Predictions of a model fitted to DFT (not first-principles results):

| Crystal | Method | Remark | Result |
|---|---|---|---|
| trigonal Ba<sub>3</sub>MgNb<sub>2</sub>O<sub>9</sub>(10-12) grown on Ag<sub>2</sub>ZnGeTe<sub>4</sub>(100) [I-4] | ML-r2SCAN+rVV10 with HSE06 band edges | - | valence band offset ΔE<sub>v</sub> (positive if lower in Ag<sub>2</sub>ZnGeTe<sub>4</sub>) -2.7 eV |
| tetragonal ThOTe(001) grown on tetragonal AlGaAs<sub>2</sub>(100) [zincblende (110)] | ML-r2SCAN+rVV10 with HSE06 band edges | - | valence band offset ΔE<sub>v</sub> (positive if lower in AlGaAs<sub>2</sub>) -0.2 eV |
| cubic MgAl<sub>2</sub>O<sub>4</sub>(100) grown on tetragonal Cu<sub>2</sub>WS<sub>4</sub>(001) | ML-r2SCAN+rVV10 with HSE06 band edges | - | valence band offset ΔE<sub>v</sub> (positive if lower in Cu<sub>2</sub>WS<sub>4</sub>) -2.3 eV |
| orthorhombic OsSb<sub>2</sub>(010) grown on rhombohedral KPrTe<sub>2</sub>(0001) | ML-r2SCAN+rVV10 with HSE06 band edges | 4f levels left out | valence band offset ΔE<sub>v</sub> (positive if lower in KPrTe<sub>2</sub>) -1.0 eV |
| tetragonal CuGaS<sub>2</sub>(110) grown on monoclinic La<sub>2</sub>SiO<sub>5</sub>(010) | ML-r2SCAN+rVV10 with HSE06 band edges | - | valence band offset ΔE<sub>v</sub> (positive if lower in La<sub>2</sub>SiO<sub>5</sub>) 2.3 eV |
| orthorhombic YAlO<sub>3</sub>(100) grown on orthorhombic Sr<sub>3</sub>Sn<sub>2</sub>O<sub>7</sub>(100) | ML-r2SCAN+rVV10 with HSE06 band edges | - | valence band offset ΔE<sub>v</sub> (positive if lower in Sr<sub>3</sub>Sn<sub>2</sub>O<sub>7</sub>) -0.5 eV |
| orthorhombic Rh<sub>2</sub>O<sub>3</sub>(100) grown on hexagonal MoSe<sub>2</sub>(0001), fit 2 | ML-r2SCAN+rVV10 with HSE06 band edges | - | valence band offset ΔE<sub>v</sub> (positive if lower in MoSe<sub>2</sub>) -0.3 eV |
| orthorhombic CaNb<sub>2</sub>O<sub>4</sub>(011) grown on tetragonal HfO<sub>2</sub>(101) | ML-r2SCAN+rVV10 with HSE06 band edges | - | valence band offset ΔE<sub>v</sub> (positive if lower in HfO<sub>2</sub>) 4.3 eV |
| hexagonal TlInS<sub>2</sub>(0001) grown on orthorhombic AlGaN<sub>2</sub>(100) [wurtzite (11-20)] | ML-r2SCAN+rVV10 with HSE06 band edges | - | valence band offset ΔE<sub>v</sub> (positive if lower in AlGaN<sub>2</sub>) 1.8 eV |
| orthorhombic GdScO<sub>3</sub>(100) grown on orthorhombic PdSe<sub>2</sub>(001) | ML-r2SCAN+rVV10 with HSE06 band edges | 4f levels left out | valence band offset ΔE<sub>v</sub> (positive if lower in PdSe<sub>2</sub>) -2.0 eV |
| cubic Y<sub>2</sub>O<sub>3</sub>(110) grown on orthorhombic CuSbS<sub>2</sub>(001) | ML-r2SCAN+rVV10 with HSE06 band edges | - | valence band offset ΔE<sub>v</sub> (positive if lower in CuSbS<sub>2</sub>) -2.1 eV |
| rhombohedral Sr<sub>2</sub>NI(10-14) grown on cubic ScPtSb(100) | ML-r2SCAN+rVV10 with HSE06 band edges | - | valence band offset ΔE<sub>v</sub> (positive if lower in ScPtSb) -1.7 eV |